Machine-learning estimates, not calculations

{"compound": "sinoite (Si2N2O)", "system": "nearest-neighbor N_O–Si_O pair", "method": "estimated HSE", "pairing energy for N_O⁰ + Si_O⁺ → (N_O–Si_O)⁺ (> 0 is attractive) [eV]": 2.01}
{"compound": "rock salt MgO", "space_group": "Fm-3m", "system": "Fe diffusing interstitially, charge state +1", "method": "ML-predicted HSE", "migration barrier [eV]": 0.22}
{"compound": "zinc blende BN", "space_group": "F-43m", "system": "Be diffusing interstitially, charge state +2", "method": "ML-predicted r²SCAN", "migration barrier [eV]": 1.54}
{"compound": "fcc Al", "space_group": "Fm-3m", "system": "diffusion of Al-site Fe via Al vacancies", "method": "ML-predicted r²SCAN", "migration barrier [eV]": 1.07}
{"compound": "cubic C", "space_group": "Fd-3m", "system": "nearest-neighbor B_C–V_C pair", "method": "ML-estimated HSE", "pairing energy for B_C⁻ + V_C⁺ → (B_C–V_C)⁰ (> 0 is attractive) [eV]": 3.13}
{"compound": "β-Si3N4", "system": "nearest-neighbor Ga_Si–Li_Si pair", "method": "ML-estimated HSE", "pairing energy for Ga_Si⁻ + Li_Si²⁻ → (Ga_Si–Li_Si)³⁻ (> 0 is attractive) [eV]": -0.91}
{"compound": "hexagonal La2O3", "space_group": "P-3m1", "system": "Al on La's site next to Be on La's site", "method": "estimated HSE", "remark": "shallow levels aren't counted", "(3-/-) transition level above the valence band [eV]": 4.95}
{"compound": "wurtzite GaN", "system": "nearest-neighbor Cu_Ga–V_Ga pair", "method": "estimated HSE", "remark": "shallow levels aren't counted", "(3-/2-) triple acceptor level above the valence band [eV]": 2.4}
{"compound": "wurtzite BeO", "space_group": "P63mc", "system": "nearest-neighbor La_Be–C_i pair", "method": "surrogate HSE", "remark": "shallow levels aren't counted", "(2+/3+) triple donor level above the valence band [eV]": 2.49}
{"compound": "rutile SnO2", "space_group": "P42/mnm", "system": "nearest-neighbor C_O–Ga_Sn pair", "method": "estimated HSE", "remark": "shallow levels aren't counted", "(+/3+) transition level above the valence band [eV]": 2.05}
{"compound": "2H-WS2", "system": "nearest-neighbor P_S–Ti_W pair", "method": "ML-predicted HSE", "pairing energy for P_S⁻ + Ti_W⁰ → (P_S–Ti_W)⁻ (> 0 is attractive) [eV]": 0.15}
{"compound": "C54 TiSi2", "space_group": "Fddd", "system": "diffusion of Si-site Cl via Si vacancies", "method": "ML-estimated r²SCAN", "migration barrier [eV]": 1.11}
{"compound": "wurtzite ZnO", "space_group": "P63mc", "system": "Re on Zn's site next to S on O's site", "method": "ML-estimated HSE", "pairing energy for Re_Zn⁺ + S_O⁰ → (Re_Zn–S_O)⁺ (> 0 is attractive) [eV]": 0.03}
{"compound": "4H-SiC", "space_group": "P63mc", "system": "diffusion of Si-site Cr via Si vacancies, charge state +2", "method": "estimated r²SCAN", "migration barrier [eV]": 5.42}
{"compound": "zinc blende GaP", "space_group": "F-43m", "system": "nearest-neighbor B_Ga–Sn_Ga pair", "method": "surrogate HSE", "pairing energy for B_Ga⁰ + Sn_Ga⁺ → (B_Ga–Sn_Ga)⁺ (> 0 is attractive) [eV]": 0.06}
{"compound": "diamond cubic Si", "space_group": "Fd-3m", "system": "Ag on Si's site next to La on Si's site", "method": "estimated HSE", "remark": "shallow levels aren't counted", "(-/0) acceptor level above the valence band [eV]": 0.98}